Rough figures, taken from calculations and perturbed at random.

The predicted E_bind (isolated defects minus complex) for neutral pair from neutral constituents for the complex formed by a nitrogen vacancy and aluminum on the silicon site (V_N–Al_Si) in Si2N2O (Cmc21) (remark: Al_Si–v_N can rearrange into a lower defect; v_N(0) can rearrange into a lower defect; v_N can rearrange into a lower defect), using approximate HSE06, is 3.73 eV.
The approximate HSE06 value of the Ec − ε(+3/+2) for the complex formed by tantalum on the hafnium site and nitrogen on the oxygen site (Ta_Hf–N_O) in HfO2 (Pca21) is 4.79 eV.
With approximate HSE06, the E_bind (isolated defects minus complex) for neutral pair from neutral constituents for the complex formed by nitrogen on the oxygen site and hafnium on the aluminum site (N_O–Hf_Al) in sapphire (Al2O3) is 4.3 eV.
System: the complex formed by yttrium on the aluminum site and silicon on the aluminum site (Y_Al–Si_Al) in corundum (Al2O3) (remark: Si_Al–Y_Al(-3) may not be converged; some electrons of Si_Al–Y_Al(-3) may be the host's own; some electrons of Si_Al(-3) may be the host's own); functional: approximate PBE0; E_bind (isolated defects minus complex) for Si_Al^-3 + Y_Al^0 → (Si_Al-Y_Al)^-3: 1.07 eV.
For reference, the approximate PBE0 metastable ε(+1/0) − Ev for nitrogen on the oxygen site (N_O) in monoclinic ZrO2 is 2.40 eV.
Result for the complex formed by germanium on the zirconium site and chlorine on the oxygen site (Ge_Zr–Cl_O) in monoclinic ZrO2, approximate HSE06 level, metastable Ec − ε(+4/+3): about 4.90 eV.
We consider tin substituted for gallium or indium at the interface between In0.25Ga0.75N and the GaN(0001) substrate (incorporated dose: 2.85x10^14 at/cm2), for which the approximate HSE06 impurity segregation energy (interface minus bulk GaN) is -0.3 eV.
The E_bind (isolated defects minus complex) for neutral pair from neutral constituents for the complex formed by tin on the indium site and a phosphorus-on-indium antisite defect (Sn_In–P_In) in zinc-blende InP, according to approximate HSE06, is about 0.36 eV.
We report the approximate r2SCAN+rVV10 with HSE06 band edges hole barrier from Te into Bi2O3 for a film of Te(10-10) on Bi2O3(010) as 1.8 eV.
When I-42m Cu2CdSnS4(103) on Pna21 CdP2(100) is treated with approximate r2SCAN+rVV10 with HSE06 band edges, the electron barrier from CdP2 into Cu2CdSnS4 is about -0.88 eV.
Going by approximate r2SCAN, the ε(+1/0) − Ev for an oxygen vacancy (V_O) in cubic Sc2O3 (Ia-3) should be 3.60 eV.
Q: What is the approximate HSE06 E_bind (isolated defects minus complex) for S_N^+1 + V_Ga^0 → (S_N-V_Ga)^+1 for the complex formed by a gallium vacancy and sulfur on the nitrogen site (V_Ga–S_N) in alpha-GaN (remark: S_N–v_Ga can rearrange into a lower defect)? A: 1.67 eV.
Within the approximate r2SCAN approximation, the maximum saddle-point energy of jumps in which the solute moves for V_As-mediated Te_As diffusion in zinc-blende BAs (doubly negative) (remark: In r2SCAN the search met a form with two or more host atoms on other elements' sites, 8.0 eV under the path's top; The r2SCAN search in 64 sites also met a path whose top is at only about 7.8 eV; The program warned of excitonic_instability at the lowest form or on the highest hop, so an electronic state may not be the lowest) takes the value 7.09 eV.
For reference, the approximate r2SCAN+rVV10 with HSE06 band edges hole barrier from Cu2SiS3 into RbHoO2 for a film of Cu2SiS3(010) on RbHoO2(10-14) (remark: 4f levels left out) is 1.04 eV.
The approximate HSE06 functional places the metastable Ec − ε(+3/+2) for the complex formed by niobium on the zirconium site and nitrogen on the oxygen site (Nb_Zr–N_O) in baddeleyite (ZrO2) at about 3.58 eV.
Entry for Na dissolved in Ru at 800 K: approximate r2SCAN grain-boundary segregation free energy ΔG_seg = about -0.9 eV.
